Estimated by a model fitted to DFT

{"formula": "HfIr3(100)/LaMg(111) interface", "xc": "surrogate r²SCAN+rVV10", "interfacial work of separation [J m-2]": 4.22}
{"formula": "R-3m Bi2GeTe4(0001) on Fm-3m Cs2TeCl6(111)", "xc": "surrogate r²SCAN+rVV10", "interfacial work of separation [J m-2]": 0.21}